Q: What does ML-r²SCAN+rVV10 give for CoN2F3 in C2/m, no. 12?
A: The shear elastic modulus is 9.9 GPa.

Task: estimate the ML-r²SCAN+rVV10 result for Li2BaSb4O12 in C2/m.
Answer: shear elastic modulus 51 GPa

Task: estimate the ML-r2SCAN meta-GGA result for Ca2TaZn3Pd2RuRh in I4mm.
Answer: shear elastic modulus 39.5 GPa

Q: What does ML-r2SCAN meta-GGA give for YZrMn2Ge2C in Cm, no. 8?
A: The shear elastic modulus is 72 GPa.

Task: estimate the ML-r2SCAN meta-GGA result for Li8Fe8WMo9C54 in P31m.
Answer: shear elastic modulus 144 GPa

Task: estimate the ML-r²SCAN+rVV10 result for SrGa2Sn2S6 in P-1, no. 2.
Answer: shear elastic modulus 17.0 GPa

Task: estimate the ML-r²SCAN+U result for Ba2CoSn2O7 in P-421m, no. 113.
Answer: shear elastic modulus 33.1 GPa

Q: What does ML-r2SCAN meta-GGA give for Hf2SRhAl4 in Immm, no. 71?
A: The shear elastic modulus is 76 GPa.